Predictions of a model fitted to DFT for real and hypothetical materials.

[ML-r2SCAN] LaEu2Pt3 (space group P4/mmm): avg. Im ε_inter for λ from 800 to 2500 nm = 16.9
[ML-r2SCAN] RuCoCaB2 (space group I-4m2): avg. Im ε_inter for λ from 800 to 2500 nm = 11.4
[ML-r2SCAN] Pt4SnInYSr (space group P-6m2): avg. Im ε_inter for λ from 800 to 2500 nm = 27.5
[ML-r2SCAN] Ga3CoCr3Si2 (space group P-62m): avg. Im ε_inter for λ from 800 to 2500 nm = 25.2